All values below are estimates from a machine-learned model of what the named method would give, not calculations or measurements. Some random noise has been added.

When interstitial Ag next to interstitial Li in diamond-cubic Ge (Fd-3m) is treated with ML-predicted hybrid DFT (HSE06), the Eb (energy released on pairing) for neutral defects is about 0.7 eV.
Method: ML-predicted hybrid DFT (HSE06); property: binding energy of the complex (positive means attraction) for neutral pair from neutral constituents; structure: the Niᵢ–Sn(Ge) complex in diamond-cubic germanium; value: 0.0 eV.
For nickel at an interstitial site attached to the vacancy-centred As3V cluster in germanium, the capture energy (drop in energy on adding one neutral interstitial to the neutral cluster) expected from ML-predicted hybrid DFT (HSE06) is 2.70 eV.
For an extra silver atom between lattice sites trapped by the SeV complex in Ge, we find the ML-predicted hybrid DFT (HSE06) attachment energy (one extra neutral interstitial joining a neutral cluster, positive if bound) to be 3.08 eV.
Method: ML-predicted hybrid DFT (HSE06); property: binding energy of the complex (energy cost of separating the pair) for neutral defects; structure: the complex formed by Pt at an interstitial site and Ga incorporated on the Si sublattice (Pt_i–Ga_Si) in zinc-blende Si0.5Ge0.5 (an ordered alloy); value: 1.31 eV.
Result for a nearest-neighbor Y_Ge–Cu_i pair in zincblende SiGe (alloy with ordered site occupancy), ML-predicted hybrid DFT (HSE06) level, E_bind for neutral defects (> 0 is attractive): about 2.15 eV.
Density functional theory with ML-predicted hybrid DFT (HSE06) puts the binding energy of the complex (neutral defects, energy cost of separating the pair) for the hydrogen interstitial complexed with a bismuth substitutional on silicon in zinc-blende Si₀.₅Ge₀.₅ (chemically ordered alloy) at 0.7 eV.
For the binding energy of the added interstitial for an interstitial tungsten atom attached to a dopant-vacancy complex of composition P4V in diamond cubic Si (Fd-3m) (remark: all defects neutral), the ML-predicted hybrid DFT (HSE06) value is 1.9 eV.
If you need the binding energy (neutral pair from neutral constituents, isolated defects minus complex) for Sr on Ge's site next to Sr on Ge's site in diamond-cubic Ge (Fd-3m), ML-predicted hybrid DFT (HSE06) gives about 2.23 eV.
We report the ML-predicted hybrid DFT (HSE06) pair binding energy for neutral defects (> 0 is attractive) for interstitial F next to interstitial vanadium in diamond cubic Si (Fd-3m) as 0.49 eV.
We report the ML-predicted hybrid DFT (HSE06) association energy (isolated defects minus complex) for neutral defects for an Au atom occupying a Si lattice site complexed with a Cu atom occupying a Si lattice site in zinc-blende SiGe (long-range-ordered alloy) as 0.68 eV.
ML-predicted hybrid DFT (HSE06) predicts the complex binding energy (positive means attraction) for neutral pair from neutral constituents for platinum on a lattice site next to calcium on a lattice site in diamond-cubic germanium to be about 1.3 eV.
For a vacancy whose nearest neighbours include one N and one Be in diamond-cubic germanium (#227) (remark: all defects neutral), we find the ML-predicted hybrid DFT (HSE06) cumulative binding energy to be 2.4 eV.
In the case of an Y–H defect pair (Y_Si–H_Ge) in zinc-blende Si0.5Ge0.5 (an ordered alloy), the binding energy Eb for neutral defects (isolated defects minus complex) from ML-predicted hybrid DFT (HSE06) is 3.02 eV.
